Estimates from a network trained on simulations for known or invented materials

When NaCaYH6 (P3, No. 143) is calculated with ML-r2SCAN, the electron mass m* in the basal (ab) plane is 1.03 m₀. When Cu2ZnSiTe3S (Cm, No. 8) is calculated with ML-r2SCAN, the largest electromechanical coupling k_t² is 0.20 %. When BaCaZnSb2 (Cmc2_1, No. 36) (at 300 K) is calculated with ML-r2SCAN+rVV10, the phonon frequency below which 90% of the heat is carried is 106 1/cm. When K3WO4Br (P4/nmm, No. 129) is calculated with ML-r2SCAN, the ΘD is 230 K. We ran ML-r2SCAN+U on La4Cu3WO12 (P2_1/c, No. 14) and found that its magnetization M is 0.001 μB/atom. When GdPaGa5Co9Mo2 (Imm2, No. 44) is calculated with ML-r2SCAN, the root-mean-square Fermi velocity is 2.04 ×10⁵ m/s. We ran ML-r2SCANh on Ag2ZnSiSe3S (Cm, No. 8) and found that its magnetization M is 0.000 μB/atom. When LaCaAgAl (F-43m) is calculated with ML-r2SCAN, the imaginary part of the dielectric constant due to interband transitions at 1 eV is 20.6. When ErCuW2O8 (P-1, No. 2) is calculated with ML-r2SCAN shifted to the HSE06 gap, the ideal solar cell efficiency η (thickness L = 0.5 μm, direct absorption) is 8.7 %. We ran ML-r2SCAN with HSE06 band edges on Rh on Al's site in Ta2FePtAl2 (I-42d) (in the growth that favours it most) (remark: further charges may be stable) and found that its defect formation energy at the valence band maximum (q = -1) is 3.97 eV. When Ti4WCr5 (P4/mmm, No. 123) is calculated with ML-r2SCAN, the bulk modulus B is 142 GPa. We ran ML-r2SCAN on MgAl4In2Ag3Rh6 (P4/mmm) and found that its root-mean-square Fermi velocity is 7.58 ×10⁵ m/s.